# Predictions of a model fitted to DFT for real and hypothetical materials (not first-principles results)

* amorphous Si0.62Sr0.38O1.62: ML-r2SCAN+rVV10 (remark: a learned potential made the glass) gravimetric density 3.30 g/cm^3
* AlGaN (Al content 93.75%)/InAlN (In content 31.25%), (0001) orientation, at the in-plane lattice constant of AlN: ML-HSE06 with spin–orbit coupling (remark: this method failed a lab check) conduction band step from Al0.9375Ga0.0625N to In0.3125Al0.6875N -1.57 eV
* C2 Nb2 O9(111) (space group C2/m), from the bulk band edges: ML-HSE06 ionisation energy 9.09 eV
* Ga4 Yb1 (space group Fd-3m): ML-r2SCAN plasma energy 3.99 eV
* Au3 In2 Si1 (space group Cmcm): ML-r2SCAN plasma energy 5.64 eV
* In0.0625Al0.9375P/GaP on GaAs0.8125P0.1875(001): ML-HSE06 with spin–orbit coupling (remark: this method failed a lab check) conduction band step from In0.0625Al0.9375P to GaP 0.30 eV
* Ag2SeO4 (001) [Fddd] on top of AlInP2 (112) [P-4m2] [zincblende (110)]: ML-r2SCAN+rVV10 (remark: this method failed a lab check) work of separation 1.46 J/m^2
* Pd2Si/GaN (0001) metal-semiconductor junction: ML-r2SCAN with HSE06 band edges (remark: this method failed a lab check) Schottky barrier Φn 1.16 eV
* ZrSn2O6 (space group P42/mnm), (201) surface: ML-RPBE H adsorption energy (RPBE) -0.66 eV
* GeIrPt (space group Cmcm): ML-r2SCAN bulk modulus K 232 GPa
* amorphous Si61Ta39 oxide: ML-r2SCAN+rVV10 (remark: a learned potential made the glass) formation energy E_f -2.98 eV/atom
* Sn2 V3 (space group Cccm): ML-r2SCAN formation enthalpy -0.08 eV/atom
* Ag3 S4 V1 (space group P-43m), temperature: 300 K: ML-r2SCAN+rVV10 monoisotopic lattice thermal conductivity 1.52 W/m·K
* amorphous silicon aluminum oxynitride (Al/(Si+Al) = 0.49, N/(N+O) = 0.29): an ML model of a learned potential specific mass 2.76 g/cm^3
* Ag3 Cd2 O14 Se1 Ta3 (space group P2_1/c), neutral missing O atom (v_O), O-rich regime: ML-r2SCAN E_f 1.77 eV
* Ba3 Hf2 O12 Ta1 V1 (space group R3m): ML-HSE06 predicted band gap Eg 3.40 eV
* Ba1 P2 Zr1(01-12) (space group R-3m): ML-r2SCAN electron work function 3.45 eV
* Ba21La2O30 (space group Cc): ML-r2SCANh formation enthalpy -2.65 eV/atom
* amorphous In59Na41 oxide: ML-r2SCAN with HSE06's shift (remark: a learned potential made the glass; this method failed a lab check) predicted Tauc band gap 2.25 eV
* Zr2SiN4 (space group P21/c): ML-r2SCAN predicted band gap Eg 2.09 eV
* Al2 Ga4 O9 (space group C2/m): ML-r2SCAN+rVV10 average electron effective mass 0.33 m0
* 1L WS2 supported on Sb (01-12): ML-r2SCAN+rVV10 energy per unit area to separate the interface into unrelaxed slabs 0.35 J/m^2
* Ba2CdAs2 (space group Ibam), Ba and Cd on each other's sites, charge: 0: ML-r2SCAN energy required to interchange two atoms on nearby lattice sites 2.54 eV
* Ba2ZrO4 (space group I4/mmm), neutral O vacancy, O-rich: ML-HSE06 E_f 6.43 eV